Predictions of a model fitted to DFT for possibly hypothetical materials (not simulated directly):

Formula & Functional & Remark & Electron barrier from the first layer into the second [eV] \\
\hline
HgCdTe (68.75% Hg)/CdMgTe (75% Cd) heterojunction, pseudomorphic on CdTe(001) & ML-HSE06 + SOC & this method failed a lab check & 1.05 \\